Machine-learning estimates, not calculations

film of WSi₂(110) on Cu₂SnTe₃(101) | ML-r2SCAN+rVV10 | work of separation: 1.69 J/m²
Pm-3m HfRu(110) on Pm-3m RbCaF3(100) | ML-r2SCAN+rVV10 (remark: this method failed a lab check: work of separation) | work of separation: 1.16 J/m²
film of Hf₃Al₃C₅(0001) on Fe(111) | ML-r2SCAN+rVV10 | work of separation: 3.13 J/m²
Ag(111) on IrSi(011) (MnP structure) | ML-r2SCAN+rVV10 (remark: this method has passed no lab check, and failed one on pairs that react) | work of separation: 2.2 J/m²
R-3m PtCoO2(0001) on Pnma PbBr2(100) | ML-r2SCAN+rVV10 (remark: this method failed a lab check: work of separation) | work of separation: 1.68 J/m²
Fm-3m Au(111) on Pnma SrH2(001) | ML-r2SCAN+rVV10 (remark: this method failed a lab check: work of separation) | work of separation: 1.12 J/m²
film of Cr₂AlC(0001) on Y₂BiO₂(001) | ML-r2SCAN+rVV10 | work of separation: 2.86 J/m²
R-3c Al2O3(01-12) on R-3c Ga2O3(10-11) | ML-r2SCAN+rVV10 | work of separation: 2.18 J/m²